Learned estimates of DFT results for real and hypothetical materials (not simulated directly):

bilayer Ba2FeO3I
functional: ML-r2SCAN+rVV10
remark: this method failed a lab check
work of separation W_sep: 0.300 J/m²

Cmc21 Si2N2O(110) on Pnma CsPbBr3(010)
functional: ML-r2SCAN+rVV10 with HSE06 band edges
VBO (Si₂N₂O relative to CsPbBr₃): -1.89 eV